Surrogate-model predictions for possibly hypothetical materials.

Formula & Space group & Theory & Shear modulus [GPa] \\
\hline
GeNi9Pb2 & P4/mmm & ML-DFT (r2SCAN) & 68 \\
C₃Hf₄N & Fddd & ML-DFT (r2SCAN) & 205 \\
MnCr2IrTe6 & P-31m & ML-DFT (r2SCAN) & 25.6 \\
β-barium tetraborate & - & ML-DFT (r2SCAN) & 121 \\
Al₂As₂GeIn₄Se₂Te₂ & I4̄2m & ML-r2SCAN+rVV10 & 21.9 \\
K2Y5In2Al6 & P-3m1 & ML-r2SCAN+rVV10 & 24.6 \\
As₈CoLa₆MnNi₃ & P1 & ML-DFT (r2SCAN) & 43.3 \\
Ir₂LiMn₄Pt₅ & P4/mmm & ML-DFT (r2SCAN) & 94 \\
Cd₄CuNi₃Zn₄ & Amm2 & ML-r2SCAN+rVV10 & 42.1 \\
Cu₅Pb & P6/mmm & ML-DFT (r2SCAN) & 32.4 \\
Pd₃PtSb₂ & Cmc2₁ & ML-DFT (r2SCAN) & 32.8 \\
CaNiP₂Pd & P4/mnc & ML-DFT (r2SCAN) & 62 \\
AgBa₂InTe₄ & I4̄2m & ML-r2SCAN+rVV10 & 15.5 \\
CoGe₃La₃ & C2/m & ML-DFT (r2SCAN) & 36.2 \\
LiZn₇ & Fm3̄m & ML-DFT (r2SCAN) & 29.2 \\
Zn2Cu5Ge2Sb4Se4 & P4mm & ML-r2SCAN+rVV10 & 25.9 \\
C₁₀H₁₈Cl₂O₂ & Fmmm & ML-r2SCAN+rVV10 & 5.3 \\
Ag₅As & Amm2 & ML-DFT (r2SCAN) & 21.4 \\
Pd₅ScTe & P1 & ML-DFT (r2SCAN) & 35.2 \\
BGe₃Zr₂ & Amm2 & ML-DFT (r2SCAN) & 97 \\
Al₆TaV & P4̄ & ML-DFT (r2SCAN) & 99 \\
C₂NbScSn₂Ta₂ & R3m & ML-DFT (r2SCAN) & 82 \\
C₂Co₃Ni & Imm2 & ML-DFT (r2SCAN) & 92 \\
Ag₂CdGeS₂Se₂ & Fmm2 & ML-r2SCAN+rVV10 & 14.5 \\